{"compound": "Cs2NaFeF6", "space_group": "Fm-3m", "method": "ML-r²SCAN", "electronic part of the relative permittivity (ε_el)": 2.4}
{"compound": "BaCaB2O5", "space_group": "P2_1/m", "method": "ML-r²SCAN", "CBM effective mass [m0]": 0.6}
{"compound": "glassy B0.75Sc0.25O1.5", "method": "ML-r²SCAN", "remark": "a learned potential made the glass", "static relative permittivity ε_r": 6.8}
{"compound": "Cs2LiMg2H7", "space_group": "I4/mmm", "method": "ML-r2SCAN+rVV10", "CBM effective mass [m0]": 0.6}
{"compound": "Ca8Ge7MoO24", "space_group": "P-1", "system": "(001) surface", "method": "ML-r²SCAN", "ionization potential (IP) [eV]": 3.7}
{"compound": "Ge2Po", "space_group": "Cmcm", "method": "ML-r²SCAN", "formation energy [eV/atom]": 0.1}
{"compound": "PdGeTe3", "space_group": "R-3m", "system": "(11-20) surface plane", "method": "ML-r2SCAN+rVV10", "γ_surf [J m-2]": 0.5}
{"compound": "TiVPt14", "space_group": "P4/mmm", "method": "ML-r²SCAN", "plasma energy ħω_p [eV]": 4.5}
{"compound": "Sc3GaC3", "space_group": "Pmma", "system": "(010) surface", "method": "ML-r²SCAN", "work function φ [eV]": 3.6}
{"compound": "Ba2Ag2HfS5", "space_group": "C2/m", "method": "ML-r²SCAN", "remark": "without LO-TO splitting", "highest Γ-point phonon frequency [cm-1]": 321}
{"compound": "Y3TiPd12", "space_group": "P4/mmm", "method": "ML-r²SCAN", "shear elastic modulus [GPa]": 63}
{"compound": "FeAg", "space_group": "Pmma", "method": "ML-r²SCAN", "plasma energy ħω_p [eV]": 5.9}